Surrogate-model predictions

According to estimated r2SCAN+rVV10, Ga(010) on MoB₂(011̄2) (remark: this method has passed no lab check, and failed one on pairs that react) has a work of interfacial separation per unit area of 2.7 J/m2.